Surrogate-model predictions

1. cuprite (cuprous oxide), Fe-Cl pair (FeCu–ClO): surrogate DFT-HSE06 binding energy Eb (energy released on pairing) for (Cl(O)–Fe(Cu))^+1 from Cl(O)^+1 + Fe(Cu)^0 0.27 eV